# Values estimated by a neural network

formula; symmetry; method; result
Co12Pt3Pd; P4/mmm; ML-r2SCAN; plasma energy ħω_p 5.9 eV
ZrPd2; C2/m; ML-r²SCAN+rVV10; plasma energy ħω_p 3.9 eV
Pd6GaSn; P4/mmm; ML-r2SCAN; plasma energy ħω_p 4.0 eV
Sr3RhAg; P21/c; ML-r2SCAN; plasma energy ħω_p 1.9 eV
Cr4AlSiC2; P-6m2; ML-r2SCAN; plasma energy ħω_p 2.6 eV
Fe4Pd2In5; P2/m; ML-r2SCAN; plasma energy ħω_p 3.8 eV
SrRh6P4; P-6m2; ML-r2SCAN; plasma energy ħω_p 2.9 eV
GeMo3WN5; P2/m; ML-r2SCAN; plasma energy ħω_p 3.8 eV
TmRhAl; Pnma; ML-r2SCAN; plasma energy ħω_p 3.7 eV
Sc2Ti3Ru2; P6/mmm; ML-r2SCAN; plasma energy ħω_p 2.5 eV
GaCo2SiPd2Rh2; P-43m; ML-r2SCAN; plasma energy ħω_p 4.0 eV
Pd8Cu2Ag; C2/m; ML-r2SCAN; plasma energy ħω_p 4.1 eV
YRh4CuPb2; R-3m; ML-r2SCAN; plasma energy ħω_p 3.3 eV
Ba2Sr8Ni; P-1; ML-r2SCAN; plasma energy ħω_p 1.4 eV
MgZnSb; P63/mmc; ML-r2SCAN; plasma energy ħω_p 2.0 eV
Li2CuAl4Si2; I4/mmm; ML-r2SCAN; plasma energy ħω_p 4.1 eV
Y19In7N4; P21/m; ML-r²SCAN+rVV10; plasma energy ħω_p 1.3 eV
TlSbPo2; P63/mmc; ML-r²SCAN+rVV10; plasma energy ħω_p 2.1 eV
HfSn2N; P4/nmm; ML-r²SCAN+rVV10, from the Fermi surface; average Drude plasma frequency 5.8 eV
Ca3Al8Si2Ru2Rh3; P-4m2; ML-r2SCAN; plasma energy ħω_p 3.7 eV
Ba5GeAu; P-4m2; ML-r2SCAN; plasma energy ħω_p 1.5 eV
Zr4Ta2Fe3Co; P4mm; ML-r2SCAN; intraband plasma energy at the r2SCAN level 3.6 eV
IrCu4; P21/c; ML-r2SCAN; plasma energy ħω_p 4.4 eV
Ta4CoRh5; P-1; ML-r²SCAN+rVV10; plasma energy ħω_p 2.7 eV